Estimated by a model fitted to DFT

Within surrogate r2SCAN, the +2 state of substitutional Te on the O sublattice diffusing with a O vacancy in La2O3 (P-3m1) (hexagonal) is found to have an energy barrier for diffusion (excluding formation) of 2.36 eV.
Within ML-estimated HSE06, a F atom at an interstitial site next to a K interstitial in germanium is found to have a binding energy at E_F = mid-gap of 0.58 eV.
Lanthanum substituting for zirconium next to a Cu_i interstitial in Hf0.5Zr0.5O2 in hafnia's polar orthorhombic form, with Hf and Zr in alternate (001) planes was studied in ML-estimated HSE06, where its pair binding energy (La_Zr(-1) + Cu_i(-1) → La_Zr–Cu_i(-2)) equals 0.31 eV.
The S-on-As substitution and one Si atom in place of a host As atom on neighbouring sites in zinc-blende AlAs was studied in ML-HSE06, where its binding energy of the pair in charge state 0 equals 0.38 eV.
Within surrogate HSE06, a vacancy of O next to interstitial Cl in quartz-type GeO2 (remark: shallow levels aren't counted) is found to have a location of ε(0/-1) above the valence band edge of 4.26 eV.
N at a site normally held by O and interstitial Cu on neighbouring sites in anatase TiO2 was studied in surrogate HSE06 (remark: shallow levels aren't counted), where its thermodynamic +1/0 level above the valence band equals 2.15 eV.
Within ML-predicted r2SCAN, the interstitial W atom [+4] in Cu2O (cuprite) is found to have a rate-limiting migration barrier of 1.04 eV.
One C atom in an interstitial position paired with Al substituting for Si at nearest-neighbour distance in alpha-quartz SiO2 (P3221) was studied in estimated HSE06, where its binding energy for E_F pinned at the valence band's top equals 1.58 eV.
A nearest-neighbor pair of a vacancy on the nitrogen site and substitutional indium on the silicon sublattice in Si2N2O (Cmc21) was studied in ML-estimated HSE06, where its binding energy (positive if they attract) (In_Si(-1) + v_N(0) → In_Si–v_N(-1)) equals 1.55 eV.
The Re_Hf-Ti_Hf pair in HfO2 (Pca21) was studied in surrogate HSE06, where its binding energy for E_F pinned at the host's own trapped hole's level equals -0.02 eV.
Within ML-predicted HSE06, the Al_B-In_B complex in zinc-blende BAs is found to have a pair binding energy (Al_B(0) + In_B(0) → Al_B–In_B(0)) of -0.14 eV.
B substituting for Mg directly beside As substituting for O in rock-salt MgO was studied in ML-estimated HSE06 (remark: shallow levels aren't counted), where its +1/0 thermodynamic level (from VBM) equals 2.35 eV.
A complex of an Ag_Si substitution and an extra, interstitial Co atom in silicon was studied in ML-HSE06 (remark: shallow levels aren't counted), where its +1/0 thermodynamic level (from VBM) equals 0.39 eV.
Within estimated r2SCAN, Fe atom at an interstitial site with charge 0 in bixbyite In2O3 is found to have a hopping barrier for long-range diffusion of 0.92 eV.
Within ML-estimated HSE06, the Hf-on-Ga substitution next to one La atom in place of a host Ga atom in β-Ga2O3 (C2/m) is found to have a binding energy of the pair in charge state +1 of 0.1 eV.
The 1NN complex of one Cd atom in place of a host Ga atom with W occupying one In site in crystalline InGaZnO4, with Ga and Zn ordered in rows was studied in ML-estimated HSE06 (remark: shallow levels aren't counted), where its (+1/0) level measured from the valence band maximum equals 2.94 eV.